Machine-learning estimates, not calculations

estimated r²SCAN+rVV10 predicts that tetragonal ZnIn2Se4(100)/cubic LaN(100) has an interface separation energy of 0.52 J/m^2.
estimated r²SCAN+rVV10 gives cubic Ag(110)/hexagonal YGa2(11-20) an interface separation energy of 2.02 J/m^2.
estimated r²SCAN+rVV10 gives orthorhombic Ir3Si4(100)/monoclinic Al2O3(100) (remark: this method failed a lab check: work of separation) an interface separation energy of 0.51 J/m^2.
estimated r²SCAN+rVV10 predicts that cubic HfC(100)/hexagonal YSi2(10-11) has an interface separation energy of 1.59 J/m^2.
estimated r²SCAN+rVV10 predicts that R32 Ni3Se2(10-11) on P63mc KSnAs(10-10) (remark: this method failed a lab check: work of separation) has an interface separation energy of 0.69 J/m^2.
estimated r²SCAN+rVV10 predicts that tetragonal NbGa3(101)/orthorhombic Cu3Al(100) has an interface separation energy of 2.86 J/m^2.
estimated r²SCAN+rVV10 gives cubic Cu3Au(110)/rhombohedral NaInS2(10-14) (remark: this method failed a lab check: work of separation) an interface separation energy of 1.32 J/m^2.
estimated r²SCAN+rVV10 gives orthorhombic Cu2SnTe3(121)/orthorhombic NiSi(111) an interface separation energy of 1.78 J/m^2.
estimated r²SCAN+rVV10 predicts that trigonal V6C5(0001)/hexagonal WSe2(0001) (remark: this method failed a lab check: work of separation) has an interface separation energy of 0.35 J/m^2.
estimated r²SCAN+rVV10 gives Fd-3m ZnAl2S4(100) on Fm-3m NaI(100) an interface separation energy of 0.17 J/m^2.
estimated r²SCAN+rVV10 predicts that Pnma SrCaGe(001) on Pna21 MgGeN2(010) has an interface separation energy of 1.39 J/m^2.
estimated r²SCAN+rVV10 predicts that monoclinic PrCuS2(001)/monoclinic GdNbO4(110) has an interface separation energy of 0.89 J/m^2.
estimated r²SCAN+rVV10 gives Cmc21 MoP2(010) on Pmn21 Cu3PSe4(010) (remark: this method failed a lab check: work of separation) an interface separation energy of 0.58 J/m^2.
estimated r²SCAN+rVV10 gives triclinic Te3SeO8(001)/orthorhombic Cu2HgSiS4(110) an interface separation energy of 0.2 J/m^2.
estimated r²SCAN+rVV10 gives tetragonal MoSi2(001)/cubic Ba3SnO(111) an interface separation energy of 1.89 J/m^2.
estimated r²SCAN+rVV10 predicts that rhombohedral Ni3C(01-12)/hexagonal Tb(10-11) has an interface separation energy of 4 J/m^2.
estimated r²SCAN+rVV10 predicts that P42/mnm TaO2(101) on Fm-3m Pd(100) has an interface separation energy of 2.98 J/m^2.
estimated r²SCAN+rVV10 predicts that cubic Cr(111)/hexagonal BaAg5(10-10) has an interface separation energy of 2.49 J/m^2.
estimated r²SCAN+rVV10 predicts that hexagonal CaIn2P2(10-10)/tetragonal Pb2ZrTiO6(110) [perovskite (100)] has an interface separation energy of 0.64 J/m^2.
estimated r²SCAN+rVV10 gives hexagonal Ti(0001)/trigonal Ag2F(01-11) an interface separation energy of 4.08 J/m^2.
estimated r²SCAN+rVV10 gives orthorhombic Ru4Si3(001)/cubic KF(100) (remark: this method failed a lab check: work of separation) an interface separation energy of 0.45 J/m^2.
estimated r²SCAN+rVV10 predicts that tetragonal Nb3B2(100)/cubic Au(111) has an interface separation energy of 3.3 J/m^2.
estimated r²SCAN+rVV10 predicts that tetragonal CuAu(001)/tetragonal SrTiN2(001) (remark: this method failed a lab check: work of separation) has an interface separation energy of 1.64 J/m^2.
estimated r²SCAN+rVV10 gives cubic YAg(110)/tetragonal CuAlTe2(001) (remark: this method failed a lab check: work of separation) an interface separation energy of 1.7 J/m^2.
estimated r²SCAN+rVV10 gives cubic TaIr3(100)/cubic TiRu(100) an interface separation energy of 6 J/m^2.
estimated r²SCAN+rVV10 gives orthorhombic SrRuO3(010)/hexagonal Re(10-11) an interface separation energy of 4.36 J/m^2.
estimated r²SCAN+rVV10 gives orthorhombic Pd3B(110)/tetragonal MoO2(001) an interface separation energy of 1.92 J/m^2.
estimated r²SCAN+rVV10 gives cubic BaMoO3(110)/cubic Mo3Ga(110) an interface separation energy of 2.48 J/m^2.
estimated r²SCAN+rVV10 gives hexagonal CaP(10-10)/tetragonal Cu2CdSnTe4(101) an interface separation energy of 1.24 J/m^2.
estimated r²SCAN+rVV10 gives cubic Co2MnAl(111)/rhombohedral Sr2NI(0001) (remark: this method failed a lab check: work of separation) an interface separation energy of 0.63 J/m^2.
estimated r²SCAN+rVV10 gives hexagonal YGa2(0001)/trigonal CaZn2As2(0001) (remark: this method failed a lab check: work of separation) an interface separation energy of 2.44 J/m^2.
estimated r²SCAN+rVV10 gives trigonal CaZn2P2(10-11)/orthorhombic LaAsTe(001) an interface separation energy of 0.86 J/m^2.